BaCa3AlF11 (R3) by ML-r2SCAN => shear modulus 30 GPa
PtY (R-3m) by ML-PBEsol+SOC => phonon-limited resistivity at 300 K 21 μΩ cm
Re(0001) bonded to CaF2(111) by ML-r²SCAN+rVV10 with HSE06 band edges => electron barrier 3.7 eV
YCu3Sb3 (Pmn21) by ML-r²SCAN+rVV10 => shear modulus 29 GPa
Rb2KNpO5 (Immm) by ML-HSE06 => predicted band gap 3.1 eV
Gd3Pt (Pnma), (111) surface by ML-r2SCAN => surface energy 1.0 J/m2
CoAl(110) bonded to MgWO4(010) by ML-r²SCAN+rVV10 (remark: this method failed a lab check) => work of separation 0.7 J/m²
amorphous Ni79La21 oxide by ML-r²SCAN+rVV10 (remark: a learned potential made the glass) => formation energy -2.0 eV/atom
Pt3SnGe2 (I41/a), (001) slab by ML-r²SCAN+rVV10 => work function 4.7 eV
amorphous TiO2–Sc2O3–SiO2 (75 mol% TiO2, 13.6 mol% Sc2O3, 11.4 mol% SiO2) by an ML model of a learned potential => density 4.0 g/cm³
SiO2/HfO2 (amorphous, oxide dipole layer with Gd/Ho = 50/50) by ML-r2SCAN (remark: a learned potential made the glass; this method failed a lab check; the HfO2 is largely crystalline) => threshold shift -0.39 V
Fm-3m GeTe(110) on Pbcn Mo2C(010) by ML-r²SCAN+rVV10 (remark: this method failed a lab check) => work of separation 2.7 J/m²